Formula & Functional & Result \\
\hline
tetragonal CaHI(001) on a cubic PbTiO3(100) substrate & ML-r²SCAN+rVV10 with HSE06 band edges & band offset VBM(CaHI) − VBM(PbTiO3) -0.78 eV \\
hexagonal CdSe(0001)A on a trigonal Si3N4(10-10) substrate & ML-r²SCAN+rVV10 with HSE06 band edges & band offset VBM(CdSe) − VBM(Si3N4) 0.74 eV \\